Surrogate-model predictions for real and hypothetical materials:

With ML-HSE, we obtain for K4Nb2Te11 (Pca21) an estimated bandgap energy of 1.17 eV.
Calculations on rhombohedral SrGa2O7B2 (R-3c) with ML-DD-r²SCANH with spin-orbit coupling yield an estimated bandgap energy of 8.23 eV.
With an ML model of an optimally tuned hybrid with spin-orbit coupling, we obtain for triclinic InBe2Li2BSe6 (P1) an estimated bandgap energy of 3.68 eV.
Calculations on rhombohedral Sc7PBr12 (R-3) with ML-HSE yield an estimated bandgap energy of 0.12 eV.
Calculations on Cd2S2Cl3 (P-1) with ML-HSE yield an estimated bandgap energy of 3.00 eV.
With ML-HSE, we obtain for Ag3SN3 (P2/m) an estimated bandgap energy of 1.74 eV.
With ML-HSE, we obtain for CaLi2P2O7 (P21/m) an estimated bandgap energy of 7.46 eV.
Calculations on orthorhombic In2Sr2O5 (Cmce) with ML-PBE0 yield an estimated bandgap energy of 3.65 eV.
Calculations on rhombohedral HfZrBa2S6 (R-3m) with ML-HSE yield an estimated bandgap energy of 1.17 eV.
With ML-HSE, we obtain for Er2I5Cl (Immm) (remark: 4f levels left out) an estimated bandgap energy of 3.14 eV.
With ML-HSE, we obtain for tetragonal Ti29N35 (I4/m) an estimated bandgap energy of 0.00 eV.
Calculations on Rb2MnTaS4 (Fddd) with ML-HSE yield an estimated bandgap energy of 2.20 eV.
With ML-HSE, we obtain for Y3TiN4 (Cmmm) an estimated bandgap energy of 0.00 eV.
Calculations on monoclinic SnTlScBr6 (Cm) with ML-HSE yield an estimated bandgap energy of 3.33 eV.
With ML-evGW0, we obtain for tetragonal Gd2La2Si2O7S3 (I41/amd) an estimated bandgap energy of 4.59 eV.
Calculations on cubic In4CuO6 (Fm-3m) with ML-HSE yield an estimated bandgap energy of 0.00 eV.
Calculations on trigonal ScNaGeBr6 (P312) with ML-HSE yield an estimated bandgap energy of 3.56 eV.
Calculations on triclinic C9H10ErNO9 (P-1) with ML-HSE (remark: 4f levels left out) yield an estimated bandgap energy of 4.23 eV.
Calculations on BeCdGe2Sb4 (I-4) with ML-HSE yield an estimated bandgap energy of 0.45 eV.
With ML-HSE, we obtain for cubic Ag8Zn2LaCa (F-43m) an estimated bandgap energy of 0.00 eV.
With ML-HSEsol, we obtain for rhombohedral KCsO (R3m) an estimated bandgap energy of 2.68 eV.
Calculations on tetragonal Mg2K2RbCl7 (I4/mmm) with ML-HSE yield an estimated bandgap energy of 6.25 eV.
Calculations on Al6O3(AsO4)4 (Pmna) with ML-HSE yield an estimated bandgap energy of 5.41 eV.
Calculations on orthorhombic MnSr2S3 (Pnma) with ML-HSE yield an estimated bandgap energy of 3.07 eV.
Calculations on rhombohedral TlCs2AsF6 (R-3m) with ML-HSE yield an estimated bandgap energy of 4.06 eV.
Calculations on monoclinic Na4GeIrO6 (C2/c) with ML-HSE yield an estimated bandgap energy of 1.59 eV.
With ML-DD-r²SCANH with spin-orbit coupling, we obtain for In2(Zr2H6)F8·2H2O (P-1) an estimated bandgap energy of 5.58 eV.
Calculations on cubic ZnLi2I4 (Fd-3m) with ML-HSE yield an estimated bandgap energy of 3.09 eV.
With ML-HSE, we obtain for CrTi2O5 (Cmcm) an estimated bandgap energy of 1.04 eV.
With ML-HSE, we obtain for tetragonal BePd2 (I4/mmm) an estimated bandgap energy of 0.00 eV.
Calculations on MgBeSe2 (Im-3) with ML-DD-RSH-CAM with spin-orbit coupling yield an estimated bandgap energy of 3.95 eV.
With ML-QSGW, we obtain for AgZn2TlSe4 (P3m1) an estimated bandgap energy of 0.77 eV.